Surrogate-model predictions

surrogate r2SCAN predicts that the Ni interstitial, q = +3 in ZrO2 (tetragonal) has a rate-limiting migration barrier of 2.37 eV.
estimated HSE06 gives the interstitial Pd atom with charge +2 in Ga2O3 (β-phase) a diffusion barrier of 0.9 eV.
estimated HSE06 gives Zn occupying one Hf site and an empty Hf lattice site on neighbouring sites in HfSiO4 (I41/amd) a Fermi-level-dependent binding energy at mid-gap of -1.92 eV.
ML-estimated HSE06 predicts that the In_Ga-Y_Ga pair in wurtzite GaN has a binding energy (positive if they attract) (Fermi level at the conduction band's bottom) of -0.05 eV.
ML-estimated HSE06 gives Cl on O's site next to I on O's site in Cu2O (Pn-3m) (remark: shallow levels aren't counted) a transition level above valence band (+2/0) of 0.95 eV.
ML-predicted HSE06 gives a Sb_Si substitution next to zinc on the silicon site in silicon a binding energy (positive if they attract) (Sb_Si(+1) + Zn_Si(-1) → Sb_Si–Zn_Si(0)) of 0.87 eV.
surrogate r2SCAN gives vacancy-mediated Cu diffusion in CoSi2 (Fm-3m) (fluorite-type, on Si's site, paired with a vacancy of Si) a long-range migration barrier of 1.66 eV.
estimated HSE06 predicts that W occupying one In site immediately neighbouring a vacancy left by a missing P atom in zinc-blende InP (F-43m) has a fixed-charge binding energy (q = +1) of 1.25 eV.